According to ML-r2SCAN, Ca2Mg3Cu2 in C2/m has a quasi-static Q_LSPR (−ε1/ε2) at 633 nm of 1.45.
According to ML-r2SCAN, Zr3CoPt2 in Cmmm has a quasi-static Q_LSPR (−ε1/ε2) at 633 nm of 0.19.
According to ML-r2SCAN, FePt2Au2 in I4/mmm has a quasi-static Q_LSPR (−ε1/ε2) at 633 nm of 0.53.
According to ML-r2SCAN, Hf5Al3 in P63/mcm has a quasi-static Q_LSPR (−ε1/ε2) at 633 nm of 0.03.
At the ML-r2SCAN+rVV10 level, SrRuSb2 in P4/nmm shows a quasi-static Q_LSPR (−ε1/ε2) at 633 nm of 0.29.
According to ML-r2SCAN, Ge7ZnP2Se2 in I4/mmm has a quasi-static Q_LSPR (−ε1/ε2) at 633 nm of 0.03.
At the ML-r2SCAN level, La3NiCu in C2/m shows a quasi-static Q_LSPR (−ε1/ε2) at 633 nm of 0.37.
At the ML-r2SCAN level, Ba2RhPt3Fe4 in P-4m2 shows a quasi-static Q_LSPR (−ε1/ε2) at 633 nm of 0.08.
At the ML-r2SCAN level, Cu3Al5As in C2/c shows a quasi-static Q_LSPR (−ε1/ε2) at 633 nm of 0.10.
At the ML-r2SCAN level, NiAuMg2 in P4/mmm shows a quasi-static Q_LSPR (−ε1/ε2) at 633 nm of 0.52.
According to ML-r2SCAN, Sc4Co5In in P4/mmm has a quasi-static Q_LSPR (−ε1/ε2) at 633 nm of 0.00.
According to ML-r2SCAN, Ti2AuZn in P4/mmm has a quasi-static Q_LSPR (−ε1/ε2) at 633 nm of 0.09.
According to ML-r2SCAN, Ba2Au3Se in R-3m has a quasi-static Q_LSPR (−ε1/ε2) at 633 nm of 0.08.
At the ML-r2SCAN level, ThNiAl in P-62m shows a quasi-static Q_LSPR (−ε1/ε2) at 633 nm of 0.06.
At the ML-r2SCAN level, Zr8MnCu6Pd2Pt3 in Cmmm shows a quasi-static Q_LSPR (−ε1/ε2) at 633 nm of 0.09.
At the ML-r2SCAN level, BaPdGe6 in P4/mmm shows a quasi-static Q_LSPR (−ε1/ε2) at 633 nm of 0.09.
According to ML-r2SCAN, LaZn8Ga4 in I4/mmm has a quasi-static Q_LSPR (−ε1/ε2) at 633 nm of 0.59.
According to ML-r2SCAN, Ca4EuSc2Si3O5 in P-43m has a quasi-static Q_LSPR (−ε1/ε2) at 633 nm of 0.00.
According to ML-r2SCAN+rVV10, Sn4AsSeS2 in P2/m has a quasi-static Q_LSPR (−ε1/ε2) at 633 nm of 0.02.
At the ML-r2SCAN level, Mg3Ti2Pd18 in Fd-3m shows a quasi-static Q_LSPR (−ε1/ε2) at 633 nm of 0.28.
According to ML-r2SCAN, YPtAuSi2 in P4/nmm has a quasi-static Q_LSPR (−ε1/ε2) at 633 nm of 0.02.
According to ML-r2SCAN, Y22Fe2Bi3Ru12 in Immm has a quasi-static Q_LSPR (−ε1/ε2) at 633 nm of 0.01.
At the ML-r2SCAN+rVV10 level, Ba3Pd2O in Cmcm shows a quasi-static Q_LSPR (−ε1/ε2) at 633 nm of 0.00.
According to ML-r2SCAN, Ca3YPd8 in R3m has a quasi-static Q_LSPR (−ε1/ε2) at 633 nm of 0.41.
According to ML-r2SCAN+rVV10, V4Al5H7 in Fm-3m has a quasi-static Q_LSPR (−ε1/ε2) at 633 nm of 0.04.
According to ML-r2SCAN, NbSi6Pd3Ru5Rh in Pmm2 has a quasi-static Q_LSPR (−ε1/ε2) at 633 nm of 0.00.
At the ML-r2SCAN level, LaMg4Ga in Pmma shows a quasi-static Q_LSPR (−ε1/ε2) at 633 nm of 0.50.
According to ML-r2SCAN, YSc2N in R-3m has a quasi-static Q_LSPR (−ε1/ε2) at 633 nm of 0.18.
At the ML-r2SCAN level, BaPd5Si2 in Immm shows a quasi-static Q_LSPR (−ε1/ε2) at 633 nm of 0.17.
At the ML-r2SCAN level, Zr6B2CS3 in Pc shows a quasi-static Q_LSPR (−ε1/ε2) at 633 nm of 0.00.
According to ML-r2SCAN, CaDy3Ag4 in P4/mmm has a quasi-static Q_LSPR (−ε1/ε2) at 633 nm of 0.71.
At the ML-r2SCAN level, La2Ni4ZnAl3 in P-4m2 shows a quasi-static Q_LSPR (−ε1/ε2) at 633 nm of 0.37.